Crystal  Symmetry  Case  Theory  Remark  Result
GaAs₀.₃₁₂₅Sb₀.₆₈₇₅/AlAs₀.₅Sb₀.₅ heterostructure on a (110) InP substrate  -  -  ML-HSE06 with spin–orbit coupling  this method failed a lab check  valence band lineup (GaAs₀.₃₁₂₅Sb₀.₆₈₇₅ measured from AlAs₀.₅Sb₀.₅) 0.68 eV
non-crystalline Hf₀.₄₈Ba₀.₂₆Si₀.₂₆O₁.₇₄  -  -  ML-r2SCAN  a learned potential made the glass  low-frequency dielectric constant 12.7
Y7Fe4Si4Ge  Pbcm  -  ML-r2SCAN  -  heat of formation -0.59 eV per atom
AlAs  Pmm2  Al on As's site, in the growth that favours it most  ML-r2SCAN+rVV10 with HSE06 band edges  further charges may be stable  formation energy with the Fermi level at midgap 3.00 eV
CdHgTeS  R3m  calculated at 300 K  ML-r2SCAN+rVV10  -  isotopically pure lattice thermal conductivity 1.01 W m⁻¹ K⁻¹
ScTaV2BO10  Pm  -  ML-HSE06  -  estimated energy gap 2.42 eV
BaCsF₃ (310) surface  Pm3̄m  -  ML-r2SCAN  -  surface energy γ 0.32 J/m^2
Sn₃Li₁₄Rb₂O₁₄  Immm  Rb-on-Li antisite defect  ML-r2SCAN with HSE06 band edges  further charges may be stable  E(+1/0) - E_VBM 1.21 eV
BaPdS₂ (110)/BaBr₂ (001) stack  -  -  ML-r2SCAN+rVV10 with HSE06 band edges  -  valence band lineup (BaPdS₂ measured from BaBr₂) 1.78 eV
Ta₃YO₉  C2/c  -  ML-GW (G0W0@HSE06)  -  estimated energy gap 6.36 eV
AcIClF  R3m  -  ML-r2SCAN  -  static relative permittivity 8.5
Rb2BaH4  I-42d  -  ML-r2SCAN  -  me* 1.00 m0
In0.8125Al0.1875As/CdS on InAs(001)  -  -  ML-HSE06 with spin–orbit coupling  this method failed a lab check  valence band lineup (In₀.₈₁₂₅Al₀.₁₈₇₅As measured from CdS) 1.11 eV
Cu₂ScYSi₂  P3̄m1  -  ML-r2SCAN  -  shear modulus μ 71 GPa
β-AlGaO₃/β-Al₀.₅In₀.₂₅Ga₁.₂₅O₃ heterostructure on a (010) β-Al₀.₇₅In₀.₂₅GaO₃ substrate  -  -  an ML model of a dielectric-dependent hybrid with spin–orbit coupling  this method failed a lab check  valence band lineup (β-AlGaO₃ measured from β-Al₀.₅In₀.₂₅Ga₁.₂₅O₃) -0.11 eV
Cd (0001)/wurtzite-type BeO (101̄0)  -  -  ML-r2SCAN+rVV10  this method failed a lab check  W_sep 0.41 J/m^2